Values estimated by a neural network for materials that may not exist (not first-principles results):

| Compound | Space group | Method | Remark | Result |
|---|---|---|---|---|
| Si0.65625Ge0.21875Sn0.125/InP (substrate: Ge(001)) | - | ML-HSE06 with spin–orbit coupling | this method failed a lab check | hole barrier from the first layer into the second 0.47 eV |
| tetragonal YSi2(101)/TiSi2(111) (Fddd) | - | ML-r2SCAN+rVV10 | this method failed a lab check | work of separation 2.03 J/m² |
| Fm-3m Au(111) on Pnma Sn2S3(001) | - | ML-r2SCAN+rVV10 with HSE06 band edges | this method failed a lab check | electron barrier 0.44 eV |
| AsInMnO5 | P4/nmm, no. 129 | ML-r2SCAN+U and HSE06 | - | static permittivity 9.6 |
| RbInSnCl6 | P312 | ML-r2SCAN+rVV10 | - | hole mass 13.1 m_e |
| amorphous Sn0.79Ge0.12Ta0.09O2.045 | - | ML-r2SCAN with HSE06's shift | a learned potential made the glass; this method failed a lab check | predicted Tauc gap 2.71 eV |
| amorphous Sn78Sb15Mg7 oxide | - | ML-r2SCAN+rVV10 | a learned potential made the glass | formation energy -1.77 eV/atom |
| Ni3Si(100)/6H SiC(0001)B | - | ML-r2SCAN+rVV10 | this method failed a lab check | work of separation 4.98 J/m² |